crystal & space group & functional & room-temperature resistivity [μΩ cm] \\
\hline
full-Heusler Co2FeAl & - & ML-PBEsol & 5.2 \\
As3Bi4 & R-3m & ML-PBEsol & 26.0 \\
Cu4Au & I4/m & ML-r2SCAN & 2.66 \\
V20Cr24CoMo3 & Cmmm & ML-r2SCAN & 16.4 \\
Ir5S6 & C2/m & ML-r2SCAN & 63 \\
Zr4Al3Co2Mo3Au & P6_3mc & ML-PBEsol + SOC & 118 \\
Zr2Ga & I4/mcm & ML-r2SCAN & 39.1 \\
FePd8Pt2 & C2/m & ML-PBEsol & 13.9 \\
LaNi3Pt2 & Cmmm & ML-r2SCAN & 18.3 \\
O6OsCu5 & Immm & ML-r2SCAN & 75 \\
SrCa9Fe2Co21B8 & I4/mmm & ML-r2SCAN & 46 \\
Y8TiN6 & R-3 & ML-r2SCAN & 36.7 \\
Te3Se4 & P63/m & ML-PBEsol & 81 \\
ErCu4As2 & P4_2/mnm & ML-r2SCAN & 20.6 \\
Ti2ZnN MAX phase & - & ML-PBEsol & 31.4 \\
Ca2Cu3AgSb4 & P-4m2 & ML-PBEsol & 21.6 \\
TaRh3Si2 & Imma & ML-r2SCAN & 38.4 \\
ScMgCuAl & F-43m & ML-r2SCAN & 10.7 \\
Ba9La3Co8Si8 & P-1 & ML-r2SCAN & 193 \\
La6Mg23Ir & Fm-3m & ML-r2SCAN & 130 \\
Nd3Re2WN3 & P321 & ML-r2SCAN & 67 \\
Hf6CMo & P-31c & ML-r2SCAN & 144 \\
Lu3CoBC7 & P6_3/m & ML-r2SCAN & 58 \\
WPt6Cu5 & Cmmm & ML-r2SCAN & 14.4 \\